Estimates for ideal, clean interfaces

According to estimated r²SCAN+rVV10, tetragonal TiH2(101) on top of orthorhombic Ca2SiO4(110) (remark: this method failed a lab check: work of separation) has a work of interfacial separation of 0.3 J/m². At the estimated r²SCAN+rVV10 level, P-31c Ti3O(10-11) on P6222 NbGe2(10-10) shows a work of interfacial separation of 4 J/m². According to estimated r²SCAN+rVV10, monoclinic Nb2Se(001) on top of tetragonal PtS(101) (remark: this method failed a lab check: work of separation) has a work of interfacial separation of 1.4 J/m². According to estimated r²SCAN+rVV10, cubic NbN(100) on top of monoclinic Nb6C5(021) has a work of interfacial separation of 2.2 J/m². According to estimated r²SCAN+rVV10, tetragonal CdZnTe2(112) [zincblende (110)] on top of monoclinic Zn2V2O7(110) has a work of interfacial separation of 0.4 J/m². At the estimated r²SCAN+rVV10 level, orthorhombic SrSnO3(010) on top of spinel Co3O4(100) shows a work of interfacial separation of 2.4 J/m². At the estimated r²SCAN+rVV10 level, hexagonal Tm(10-11) on top of orthorhombic Ru5Si3(010) shows a work of interfacial separation of 4.2 J/m². At the estimated r²SCAN+rVV10 level, hexagonal ZnO(11-20) on top of orthorhombic BaAu2P4(001) shows a work of interfacial separation of 1.1 J/m².